Estimates, from a fitted model

ML-estimated band gap [electron volts]
tin indium sulfide Sn0.5In0.5S = 1.20
AgF4Mn = 2.91
V2Se3O8 = 2.15
Ga0.94In0.06As = 1.32
neodymium vanadium gallium oxide NdV2GaO8 = 3.02
NaSrTmPtS5 = 1.57
Pd0.05Ni0.95In2PbS5 = 1.14
RbH2Br3O9 = 5.15